{"compound": "2L-NbReTe4", "method": "ML-r2SCAN+rVV10", "remark": "this method failed a lab check", "work of separation [J/m²]": 0.35}
{"compound": "2L-As2Te5", "method": "ML-r2SCAN+rVV10", "remark": "this method failed a lab check", "work of separation [J/m²]": 0.33}
{"compound": "2L-Mg3In2S6", "method": "ML-r2SCAN+rVV10", "remark": "this method failed a lab check", "work of separation [J/m²]": 0.34}
{"compound": "bilayer ScAgP2Te6", "method": "ML-r2SCAN+rVV10", "remark": "this method failed a lab check", "work of separation [J/m²]": 0.28}
{"compound": "bilayer Nb2NiSe6", "method": "ML-r2SCAN+rVV10", "remark": "this method failed a lab check", "work of separation [J/m²]": 0.35}
{"compound": "2L-TlSiTe3", "method": "ML-r2SCAN+rVV10", "remark": "this method failed a lab check", "work of separation [J/m²]": 0.31}
{"compound": "2L-TiHCl", "method": "ML-r2SCAN+rVV10", "remark": "this method failed a lab check", "work of separation [J/m²]": 0.26}
{"compound": "2L-Sb2Te", "method": "ML-r2SCAN+rVV10", "remark": "this method failed a lab check", "work of separation [J/m²]": 0.37}
{"compound": "2L-HfNI", "method": "ML-r2SCAN+rVV10", "remark": "this method failed a lab check", "work of separation [J/m²]": 0.28}
{"compound": "2L-NbC4O4Cl(H2O)2", "method": "ML-r2SCAN+rVV10", "remark": "this method failed a lab check", "work of separation [J/m²]": 0.32}
{"compound": "2L-LiSbO2", "method": "ML-r2SCAN+rVV10", "remark": "this method failed a lab check", "work of separation [J/m²]": 0.28}
{"compound": "2L-RuOBr2", "method": "ML-r2SCAN+rVV10", "remark": "this method failed a lab check", "work of separation [J/m²]": 0.28}
{"compound": "2L-TaCrTe3", "method": "ML-r2SCAN+rVV10", "remark": "this method failed a lab check", "work of separation [J/m²]": 0.33}
{"compound": "2L-NbCo2P2", "method": "ML-r2SCAN+rVV10", "remark": "this method failed a lab check", "work of separation [J/m²]": 0.43}
{"compound": "2L-AgC2P2H2S2Cl", "method": "ML-r2SCAN+rVV10", "remark": "this method failed a lab check", "work of separation [J/m²]": 0.28}
{"compound": "2L-AuS", "method": "ML-r2SCAN+rVV10", "remark": "this method failed a lab check", "work of separation [J/m²]": 0.38}